Read every value below as a machine-learned estimate of what the stated method would give, not as a calculation or measurement. Some random noise has been added.

The work of adhesion (energy per area to part the interface into relaxed surfaces, leaving the impurity where the energy is lower) for Bi(0001) on ZnO(10-10) (wurtzite structure) with 12.7 P atoms per square nanometre trapped beneath the film (remark: not checked against measurements), according to surrogate r2SCAN, is 0.4 J/m2.
In the surrogate r2SCAN+rVV10 description of a layer of Pt(001) on a substrate of RuO2(100) (rutile structure) with H at a dose of 6.0e14 cm^-2 sandwiched between them (remark: this method has passed no lab check, and failed one on pairs that react), the relaxed work of adhesion is 1.8 J/m².
Modelling α-cristobalite-type SiO2(001) covered first with O at a coverage of 0.85 ML and then with Ag(111) (remark: this method failed a lab check: a work of adhesion's change between two substrates) with surrogate r2SCAN+rVV10, one finds that the work of separation after relaxation is 2.1 J/m2.
The surrogate r2SCAN+rVV10 result for the relaxed film-substrate work of separation of the Sn(100)-on-B-type pentoxide-type Nb2O5(111) interface carrying Si impurities at 9.9e14 cm⁻² (remark: this method failed a lab check: a work of adhesion's change between two substrates) is 1.07 J/m².
When an interstitial Ta atom paired with one N atom in an interstitial position at nearest-neighbour distance in Ge is treated with surrogate HSE06, the neutral binding energy (referenced to the two isolated neutral defects, positive if pairing is favoured) is 2.7 eV.
Surrogate r2SCAN interfacial segregation energy (energy at the preferred interface site, taking the semiconductor interior as zero) for H at an interstitial site at the PdGe (MnP type)/Si(111) interface (remark: an idealized interface): -0.9 eV.
The value we adopt for the surrogate r2SCAN segregation energy (negative when the best interface site is more stable than a site inside the semiconductor) of interstitial N at the interface of TiNi2Ga on Si(001) (remark: an idealized interface) is -1.67 eV.
For Si containing F on the Si sublattice and a substitutional Co atom as nearest neighbours, the pair dissociation energy (energy needed to split the neutral pair into isolated neutral defects) expected from surrogate HSE06 is 2.21 eV.
Question: For a defect pair in SiGe (F-43m) with Sc occupying one Si site next to interstitial C, what is the pair binding energy (neutral charge states, negative if unbound) in surrogate HSE06? Answer: 1.1 eV.
